Estimates, from a fitted model

# ML-estimated melting temperature T_m [K]; ML-estimated volume per atom [Å^3]; ML-estimated bulk modulus [GPa]; ML-estimated thermal conductivity k [W m⁻¹ K⁻¹]; ML-estimated highest Γ-point phonon frequency [cm⁻¹]
SmCd9SbAs6, 1114 25 59 1.17 200
Na$_{2}$Ru, 751 27 20.7 39.7 280
Sr0.14Ca0.86F2, 1521 13.8 81 4.60 380
As1 Br3 O1, 334 28 9.9 0.89 770
LaY$_{2}$Hg$_{10}$, 1045 23 65 14.4 140
AgGe(PS$_{3}$)$_{2}$, 857 21 28.3 1.47 590
Gd$_{4}$Ru$_{3}$O$_{12}$, 2007 12.3 184 3.37 680
ScMo$_{2}$ [Fd$\bar{3}$m, #227], 2213 17.9 175 33.1 340
HoSeI, 1641 34 23.8 1.95 200
DyAlSi, 1756 19.5 89 23.0 380
EuGeZnSe$_{4}$, 1212 26 38.3 1.17 280
Gd$_{6}$Rh$_{2}$Si, 1336 25 60 2.57 220
I$_{3}$OV [Pnma, #62], 621 31 14.0 0.76 700
SbBr$_{5}$ [P6$_{3}$/mmc, #194], 315 37 7.6 0.81 270
RbCaBr$_{3}$ [Cmcm, #63], 951 35 17.2 0.81 210
Ce$_{5}$Al$_{4}$, 1161 27 48.4 1.46 290
Tl$_{2}$Si(InS$_{3}$)$_{2}$, 1002 26 25.3 0.61 570
GeB$_{4}$Te$_{7}$ [Pmn2$_{1}$, #31], 971 24 37.0 3.36 660
K$_{2}$Sn(AsO$_{3}$)$_{2}$, 1053 15.8 44.3 2.12 780
LiNdS$_{2}$, 1722 21 51 1.99 320
YH$_{9}$C$_{3}$, 509 9.2 22.9 2.95 3200
Er0.5La1.5C3.025, 2009 16.2 101 2.89 1300
Ta$_{3}$XeF$_{17}$, 461 15.9 13.3 1.09 790
Ce$_{26}$Ru$_{8}$Al$_{9}$, 1000 26 52 1.00 280